# Estimates from a network trained on simulations for materials that may not exist

According to ML-DFT-PBEsol, the (10-10) surface of V4CPb3 (space group P63/mmc) has a work function Φ of 4.14 eV. At the ML-DFT (r2SCAN) level, Y$_3$Ge$_2$Sb(001) (space group Pmmn, orthorhombic) shows a work function Φ of 4.02 eV. According to ML-DFT (r2SCAN), the (10-11) surface of GdYO2 (space group P63/mmc) has a work function Φ of 2.89 eV. According to ML-DFT (r2SCAN), the (100) surface of Ba2Cd8Ni5Sn6B3 (space group I4mm) has a work function Φ of 3.84 eV.